{"compound": "La4RhSe3", "space_group": "Cmmm, no. 65", "system": "neutral Rh vacancy (VRh), Rh-rich", "method": "ML-r2SCAN+rVV10", "energy of formation [eV]": 1.66}
{"compound": "Sc4CsS2", "space_group": "P2_12_12, no. 18", "system": "neutral Cs vacancy (VCs), Cs-rich", "method": "ML-r²SCAN", "energy of formation [eV]": 1.11}
{"compound": "Pb2HfO4", "space_group": "Pbam", "system": "neutral O vacancy, O-rich", "method": "ML-HSE06", "energy of formation [eV]": 4.28}
{"compound": "HoLaSi", "space_group": "Cmcm, no. 63", "system": "neutral Si vacancy (VSi), Si-rich", "method": "ML-r²SCAN", "energy of formation [eV]": 2.69}
{"compound": "ordered Ti0.875Zr0.125N", "space_group": "Fm-3m, no. 225", "system": "neutral Ti vacancy (VTi), Ti-rich", "method": "ML-r²SCAN", "energy of formation [eV]": 2.59}
{"compound": "Sr4HfN4", "space_group": "P-1, no. 2", "system": "neutral N vacancy (VN), N-rich", "method": "ML-r²SCAN", "energy of formation [eV]": 2.72}
{"compound": "NaLi2AsS4", "space_group": "I-42m, no. 121", "system": "neutral As vacancy (VAs), As-rich", "method": "ML-r2SCAN+rVV10", "energy of formation [eV]": 3.18}
{"compound": "Ta4SnO8", "space_group": "C2/m, no. 12", "system": "neutral Ta vacancy (VTa), Ta-rich", "method": "ML-r²SCAN", "energy of formation [eV]": 2.64}
{"compound": "Mn3SnSeS3", "space_group": "P1, no. 1", "system": "neutral Mn vacancy (VMn), Mn-rich", "method": "ML-r²SCAN", "energy of formation [eV]": 1.79}
{"compound": "spinel Y2MgSe4", "system": "neutral Y vacancy (VY), Y-rich", "method": "ML-r2SCAN+rVV10", "energy of formation [eV]": 9.14}
{"compound": "Ta3NbMn4", "space_group": "Pmmm", "system": "neutral Mn vacancy, Mn-rich", "method": "ML-r²SCAN", "energy of formation [eV]": 2.50}
{"compound": "Ca(N3)2", "space_group": "Fddd", "system": "neutral N vacancy, N-rich", "method": "ML-r2SCANh", "energy of formation [eV]": 0.70}
{"compound": "Ba2Zn4GaSe3", "space_group": "P-4m2, no. 115", "system": "neutral Ga vacancy (VGa), Ga-rich", "method": "ML-r²SCAN", "energy of formation [eV]": 0.48}
{"compound": "CaLi2S2", "space_group": "R-3, no. 148", "system": "neutral Li vacancy (VLi), Li-rich", "method": "ML-r²SCAN", "energy of formation [eV]": 3.61}
{"compound": "Ti6NiPd", "space_group": "Pm-3", "system": "neutral Ni vacancy, Ni-rich", "method": "ML-PBEsol", "energy of formation [eV]": 3.28}
{"compound": "GaTe", "space_group": "P6_3/mmc, no. 194", "system": "neutral Ga vacancy (VGa), Ga-rich", "method": "ML-r2SCAN+rVV10", "energy of formation [eV]": 1.72}